{"formula": "Pt2Cu", "sg": "Pnma", "xc": "ML-DFT (r2SCAN)", "states at Fermi level [per eV per atom]": 0.78}
{"formula": "La3Ag3Bi8", "sg": "Immm", "xc": "ML-DFT (r2SCAN)", "width of hyperbolic range [eV]": 0.000}
{"formula": "Ta4Ga6FeCu3", "sg": "Cmcm", "xc": "ML-DFT (r2SCAN)", "reflectance (650 nm) [%]": 53.8}
{"formula": "N9Ga2Sn", "sg": "P2/c", "xc": "ML-DFT (r2SCAN)", "cohesive energy with spin-orbit coupling [eV/atom]": 4.20}
{"formula": "VTa2Ir8", "sg": "C2/m", "xc": "ML-DFT (r2SCAN)", "cohesive energy with spin-orbit coupling [eV/atom]": 6.99}
{"formula": "Y5C2Sb", "sg": "I4/mcm", "xc": "ML-DFT (r2SCAN)", "interband ε2 (1.25 eV)": 14.8}
{"formula": "LaK(CO3)2", "sg": "C2/c", "xc": "ML-DFT (r2SCAN)", "electron density of states mass [m_e]": 5.8}
{"formula": "YAl26Ga2Cu3Ni6", "sg": "Cmc21", "xc": "ML-DFT (r2SCAN)", "elastic constant (C44) [GPa]": 66.9}
{"formula": "Ca7Mg6ZnIr2Rh", "sg": "C2/m", "xc": "ML-DFT (r2SCAN)", "spin polarisation of current [%]": 3}
{"formula": "film of Ru2B3(10-12) on V6Si5(010)", "xc": "ML-r²SCAN+rVV10", "contact potential [eV]": 0.65}
{"formula": "TaVW2", "sg": "P-4m2", "xc": "ML-DFT (r2SCAN)", "resistivity times mean free path [×10⁻¹⁶ Ω m²]": 6.6}
{"formula": "K14Np2TcCl12O5", "sg": "P-1", "xc": "ML-r²SCAN+SOC", "valence spin splitting coefficient α [eV Å]": 0.0000}
{"formula": "LiBa4Sc2B8O18Cl3", "sg": "P42nm", "xc": "ML-DFT (r2SCAN)", "predicted least direct gap [eV]": 4.82}
{"formula": "ordered Ga0.75Al0.25P", "sg": "I-42m", "case": "vacant gallium site, at the chemical potential limit most favorable to the defect", "xc": "ML-r²SCAN with HSE06 band edges", "remark": "further charges may be stable", "formation energy with Fermi level at valence band top (charge +2) [eV]": 2.40}
{"formula": "Pd2Ni4Cu", "sg": "C2/m", "xc": "ML-DFT (r2SCAN)", "colour CIELAB (L*)": 86.1}
{"formula": "SnMo2S4(10-1)", "sg": "C2/c", "xc": "ML-DFT (r2SCAN)", "predicted gap at face [eV]": 0.53}